Estimated by a model fitted to DFT

compound & functional & remark & W$_{sep}$ [J/m²] \\
\hline
film of bismuth metasilicate (110) [Cmc2$_1$] on lithium bromide (100) [Fm$\bar{3}$m] & ML-estimated r2SCAN+rVV10 & - & 0.3 \\
film of trichromium silicide (100) [Pm$\bar{3}$n] on rhodium monotelluride (10$\bar{1}$0) [P6$_3$/mmc] & ML-estimated r2SCAN+rVV10 & - & 2.61 \\
film of titanium(0001) [P6$_3$/mmc] on titanium disilicide (021) [Cmcm] & ML-estimated r2SCAN+rVV10 & - & 4.18 \\
film of tantalum(110) [Im$\bar{3}$m] on trinickel boride (001) [Pnma] & ML-estimated r2SCAN+rVV10 & - & 4.99 \\
film of trititanium aluminide (0001) [P6$_3$/mmc] on iron diphosphide (001) [Pnnm] & ML-estimated r2SCAN+rVV10 & this method failed a lab check: work of separation & 4.63 \\
film of Ge$_2$ON$_2$(100) [Cmc2$_1$] on molybdenum diselenide (0001) [P6$_3$/mmc] & ML-estimated r2SCAN+rVV10 & - & 0.43 \\
film of chromium(110) [Im$\bar{3}$m] on potassium iodide (110) [Fm$\bar{3}$m] & ML-estimated r2SCAN+rVV10 & this method failed a lab check: work of separation & 0.67 \\
P63/mmc Ti2GaC(0001) on Cmcm ScGe(111) & ML-estimated r2SCAN+rVV10 & - & 3.35 \\
film of titanium disilicide (111) [Fddd] on rhodium monotelluride (10$\bar{1}$1) [P6$_3$/mmc] & ML-estimated r2SCAN+rVV10 & - & 2.54 \\
film of CuAu(110) [P4/mmm] on ruthenium aluminide (100) [Pm$\bar{3}$m] & ML-estimated r2SCAN+rVV10 & - & 3.63 \\
Pm-3m TlCl(100) on I4/mcm Ba3SiO5(001) & ML-estimated r2SCAN+rVV10 & - & 1.11 \\
P6/mmm YSi2(11-20) on P42/nmc HfO2(100) & ML-estimated r2SCAN+rVV10 & this method failed a lab check: work of separation & 1.33 \\
film of tin selenide (010) [Cmcm] on zinc indium telluride (100) [I$\bar{4}$] & ML-estimated r2SCAN+rVV10 & - & 0.26 \\
film of Zr$_3$AlN(021) [Cmcm] on Ba$_2$HfS$_4$(001) [I4/mmm] & ML-estimated r2SCAN+rVV10 & this method failed a lab check: work of separation & 1.33 \\
P213 OsSi(100) on Fm-3m PbS(100) & ML-estimated r2SCAN+rVV10 & - & 1.73 \\
film of LaMg(110) [Pm$\bar{3}$m] on Ru$_5$Si$_3$(110) [Pbam] & ML-estimated r2SCAN+rVV10 & - & 3.45 \\
film of diplatinum silicide (112) [I4/mmm] on lanthanum gallate (100) [Pnma] & ML-estimated r2SCAN+rVV10 & this method failed a lab check: work of separation & 1.56 \\
Im-3m Ta(100) on P6/mmm La10Si8O3(10-10) & ML-estimated r2SCAN+rVV10 & - & 2.88 \\
film of iron monoboride (110) [Pnma] on LuRh$_2$(110) [Fd$\bar{3}$m] & ML-estimated r2SCAN+rVV10 & - & 4.28 \\
film of Nb$_4$O$_5$(100) [P4$_2$/nmc] on VTc(110) [Pm$\bar{3}$m] & ML-estimated r2SCAN+rVV10 & - & 3.93 \\
film of sodium(100) [Im$\bar{3}$m] on zinc orthostannate (100) [Imma] [spinel (110)] & ML-estimated r2SCAN+rVV10 & this method failed a lab check: work of separation & 2.03 \\
Pm-3m LaZn(111) on P6/mmm La10Si8O3(10-10) & ML-estimated r2SCAN+rVV10 & - & 1.91 \\
film of HoTl(110) [Pm$\bar{3}$m] on zirconia(110) [Pca2$_1$] & ML-estimated r2SCAN+rVV10 & this method failed a lab check: work of separation & 2.46 \\
film of zirconium digermanide (021) [Cmcm] on carbon(0001) [P6$_3$/mmc] & ML-estimated r2SCAN+rVV10 & - & 0.42 \\
film of holmium monosulfide (100) [Fm$\bar{3}$m] on Ir$_3$Si(110) [I4/mcm] & ML-estimated r2SCAN+rVV10 & - & 3.04 \\
film of lanthanum scandate (100) [Pnma] on SrBiO$_3$(010) [P2$_1$/c] & ML-estimated r2SCAN+rVV10 & - & 2.27 \\
film of ZrRh$_3$(100) [Pm$\bar{3}$m] on sodium(100) [Im$\bar{3}$m] & ML-estimated r2SCAN+rVV10 & - & 1.57 \\
film of dicobalt silicide (001) [Pnma] on Sr$_4$P$_2$O(001) [I4/mmm] & ML-estimated r2SCAN+rVV10 & this method failed a lab check: work of separation & 1.65 \\
film of Nb$_4$O$_5$(100) [P4$_2$/nmc] on lanthanum(100) [Fm$\bar{3}$m] & ML-estimated r2SCAN+rVV10 & - & 3.18 \\
film of nickel disilicide (110) [Fm$\bar{3}$m] on PrHg(110) [Pm$\bar{3}$m] & ML-estimated r2SCAN+rVV10 & - & 2.5 \\
F-43m AlP(110) on Fm-3m NaBr(100) & ML-estimated r2SCAN+rVV10 & - & 0.24 \\
P63/mcm Zr5Al3C(10-10) on Fm-3m TbAs(100) & ML-estimated r2SCAN+rVV10 & - & 1.83 \\